# Predictions of a model fitted to DFT for materials that may not exist

The (11-2) surface of PrCaAg (C2/m) was studied in ML-RPBE, where its RPBE-calculated adsorption energy E_ads for CO equals -1.51 eV. Au (001) deposited on LiF (110) (rock salt structure) was studied in ML-r²SCAN+rVV10 with HSE06 band edges, where its Ec − EF at the interface equals 6.49 eV. Migration of the Ni vacancy in Ni2GaAlS5 (C2/m, monoclinic) (ion charge: 1, path: the easiest) was studied in ML-HSE06 on a learned potential's paths, where its migration energy barrier equals 1.00 eV. the C49-TiSi2–InGaAs2 (001) interface was studied in ML-r²SCAN, where its interface energy per unit area equals 0.66 J/m^2. amorphous Fe0.72B0.18Ni0.1 alloy was studied in ML-r²SCAN (remark: a learned potential made the glass), where its mass density ρm equals 7.51 g cm⁻³. Within ML-r²SCAN+rVV10, single-layer SnSe on a Ta2Se electrode is found to have a rigid work of separation of 0.38 J/m^2. Within ML-r²SCAN, Hf6Mg2TeP9N (I4_1md, tetragonal) (remark: without LO-TO splitting) is found to have an ω_max(Γ) of 496 cm⁻¹. Hf2AlSi (P2_1/m, monoclinic) was studied in ML-r²SCAN, where its estimated electronic band gap equals 0.00 eV.